# Neural-network predictions for possibly hypothetical materials (not simulated directly)

SrCs2F4 [Cmce] was studied in ML-r²SCAN+rVV10, where its shear elastic modulus equals 12.8 GPa.